Machine-learning estimates, not calculations

Fe on Hf's site next to interstitial Cr in HfO2 in Pca21 was studied in estimated HSE06 (remark: shallow levels aren't counted), where its transition level ε(-3/-4) measured from the VBM equals 5.68 eV.
Within estimated HSE06, a Si antisite on the C site paired with a substitutional Te impurity at the Si site in 4H-SiC (remark: shallow levels aren't counted) is found to have a transition level ε(+2/+1) measured down from the CBM of 0.99 eV.